# Surrogate-model predictions

[ML-DFT (r2SCAN)] KBe2F5 in C2: m_h* = 14 mₑ
[ML-r2SCAN with HSE06 band edges] Hf3 O12 Pb4 Ti1 in P1, titanium antisite on the hafnium site, growth conditions giving the lowest defect formation energy (remark: further charges may be stable): ΔH_f (E_F = E_VBM + E_g/2) = 0.2 eV